ML-r2SCAN gives SnMn4Sc14C16Se [Cmmm] a shear modulus of 97 GPa. ML-r2SCAN+rVV10 gives the VB2(10-11)/Ag2ZnSnS4(110) interface (remark: this method failed a lab check) a work of separation of 1.3 J/m².